Output of a DFT surrogate for known or invented materials.

compound  symmetry  theory  result
Pd(111)/ScB$_{12}$(110) stack  -  ML-r2SCAN+rVV10  contact potential 0.40 eV
NaWSbO$_{6}$  Imma  ML-r2SCAN shifted to the HSE06 gap+SOC  refractive index at 589 nm 2.11